Learned estimates of DFT results for materials that may not exist (not calculations):

## crystalline Sn3Ni/a-Al2O3, with 4.5 O/nm² at the interface
ML-DFT (r2SCAN) results
remark: a learned potential made the glass
unrelaxed work of separation: 1.9 J/m²

## Bi3O (space group R-3c), (11-26) surface
ML-DFT (r2SCAN) results
surface energy: 0.2 J/m²

## Fe14Cu7Au18 intermetallic (space group R-3m, No. 166), (10-14) surface plane
ML-DFT (r2SCAN) results
surface energy: 1.4 J/m²

## non-crystalline lutetium zirconium tantalum titanium oxide (Lu0.79Zr0.1Ta0.08Ti0.03O1.645)
ML-r2SCAN+rVV10 results
remark: a learned potential made the glass
formation energy: -3.7 eV/atom

## Be3Mg/a-Al2O3
ML-DFT (r2SCAN) results
remark: a learned potential made the glass
unrelaxed work of separation: 2.1 J/m²

## Sc2Mn4Nb5Ga5 intermetallic (space group P-1, No. 2)
ML-r2SCAN+rVV10 results
energy of formation: -0.3 eV per atom

## HfCoLa4 intermetallic (space group F-43m, No. 216)
ML-DFT (r2SCAN) results
plasma frequency: 2.1 eV

## NiAu2Sb4 (nickel gold antimonide) (space group R-3m, No. 166)
ML-DFT (r2SCAN) results
predicted band gap: 0.0 eV